# Estimates from a network trained on simulations

When a β-Al0.25In0.5Ga1.25O3/β-Ga2O3 heterostructure, (010) orientation, at the in-plane lattice constant of β-Al1.25Ga0.75O3 is calculated with an ML model of a dielectric-dependent hybrid + SOC (remark: this method failed a lab check), the electron barrier from the first layer into the second is 0.41 eV.
We ran ML-r2SCAN meta-GGA on LiYS2 [No. 166] (T = 300 K) and found that its isotopically pure lattice thermal conductivity is 2.91 W/(m K).
When Fm-3m Al(100) on top of I-42d ZnSnP2(101) is calculated with ML-r2SCAN+rVV10 (remark: this method failed a lab check), the work of separation is 1.28 J/m².
When CrGaHg2F10 [No. 2] is calculated with ML-r2SCAN+U and HSE06, the electronic permittivity is 2.60.
We ran ML-r2SCAN meta-GGA on a-Sn0.45Zn0.28Ga0.27O1.585 (remark: a learned potential made the glass) and found that its static dielectric constant is 13.9.
When the (130) face of Li5NIBr [No. 44] is calculated with ML-r2SCAN meta-GGA, the ionization potential is 4.11 eV.
When Fm-3m Au(111) on top of F-43m AlP(100) is calculated with ML-r2SCAN+rVV10 (remark: this method failed a lab check), the work of separation is 1.91 J/m².
When Ca7Mg3 [No. 12] is calculated with ML-r2SCAN meta-GGA, the formation energy is -0.02 eV/atom.
We ran ML-RPBE on the (22-43) face of LaSiGe3Pt [No. 146] and found that its work function is 3.90 eV.
When a vacant O site in Rb3IO5 [No. 63] is calculated with ML-DD-RSH-CAM (remark: further charges may be stable), the transition level above valence band (+1/0) is 3.26 eV.
When a Rh gate electrode on amorphous Al2O3 is calculated with ML-r2SCAN meta-GGA (remark: a learned potential made the glass; this method failed a lab check), the effective work function is 4.85 eV.
When Li5PS [P4/mmm] is calculated with ML-HSE06 hybrid DFT, the estimated band gap is 2.02 eV.